Machine-learned estimates follow: all values approximate what the named method would give, and none is a calculation or measurement. Some random noise has been added.

Evaluating the E_bind (positive means attraction) for neutral pair from neutral constituents for the (Naᵢ–S_{O}) defect complex in alpha-aluminum(III) oxide (No. 167) with estimated HSE gives about -0.07 eV.
At the estimated r²SCAN level, the work of separation after relaxation for the Au(001)/V-terminated VB₂(0001) (aluminium diboride type) stack with 5.4 atoms/nm² of zirconium between the layers (remark: not checked against measurements) is about 4.0 J m⁻².
Property: interfacial work of separation (both surfaces relaxed, impurity retained by the one that binds it more strongly); system: the Ag(001)/Ta-terminated TaN(0001) (ε-TaN structure) stack with silicon at 13.7 atoms per nm² between the layers (remark: not checked against measurements); estimated r²SCAN value: 1.5 J m⁻².
Within estimated HSE, the binding energy of the complex (neutral defects, positive = bound) for the Mo_Si-O_i complex in elemental silicon-I comes to 0.7 eV.
In this work, the association energy (neutral defects, > 0 is attractive) for the (As_Al–P_N) defect complex in wurtzite aluminum nitride (P6_3mc) at the estimated HSE level is 1.6 eV.
For an aluminum atom occupying a tin lattice site neighboring a tellurium atom occupying an oxygen lattice site in tetragonal tin monoxide, the complex binding energy (positive = bound) for neutral defects expected from estimated HSE is -0.4 eV.
The estimated HSE prediction for the capture energy (drop in energy on adding one neutral interstitial to the neutral cluster) of interstitial zinc attached to a monovacancy with four Zn substituted in its first shell in diamond cubic Si (Fd3̄m, cubic) is about 3.2 eV.
Q: What is the estimated HSE complex binding energy (neutral defects, > 0 is attractive) for the H-Ta pair (H_{O}–Ta_{i}) in C-type scandium oxide? A: 0.6 eV.
The binding energy (positive if they attract) (between neutral defects) for Zn on Ge's site next to interstitial Co in diamond-cubic Ge (Fd-3m), according to estimated HSE, is 1.04 eV.
Applied to a defect pair of a selenium substitutional on arsenic and a rhenium substitutional on aluminum in zinc-blende aluminum arsenide (F4̄3m, #216), estimated HSE gives the complex binding energy for neutral pair from neutral constituents (positive if bound) as about 0.3 eV.
For reference, the estimated r²SCAN work of adhesion (energy per area to part the interface into relaxed surfaces, leaving the impurity where the energy is lower) for Mo(110) in contact with SrO-terminated SrTiO₃(001) (cubic perovskite type) across an interface containing 8.2 nitrogen atoms per square nanometre (remark: not checked against measurements) is about 1.1 J m⁻².
With estimated HSE, the binding energy (positive if they attract) (between neutral defects) for Sc at an interstitial site next to a Ga dopant on a Ge site (Scᵢ–Ga_Ge) in zinc-blende Si₀.₅Ge₀.₅ (F4̄3m, cubic, modeled as an ordered alloy) is 1.8 eV.
For the pairing energy (neutral defects, energy cost of separating the pair) of a complex of an Al monovacancy and vanadium in an interstitial position in aluminum arsenide (AlAs), estimated HSE yields about 5.12 eV.
What does estimated r²SCAN give for the segregation energy per dopant atom of the Ca/SiGe(110) interface with the arsenic-on-Si substitution (remark: an idealized interface)? -1.0 eV.
Estimated work of separation after relaxation for TiAl(101) on ZrO₂(210) (polar orthorhombic hafnia structure) with nitrogen at a dose of 1.3e15 cm^-2 trapped beneath the film (remark: this method failed a lab check: a work of adhesion's change between two substrates) (estimated r²SCAN+rVV10): 2.01 J m⁻².
The estimated r²SCAN data give the interfacial segregation energy for gallium at a site normally held by Si where TaIr₃ meets Si(110) (remark: an idealized interface) as -0.95 eV.
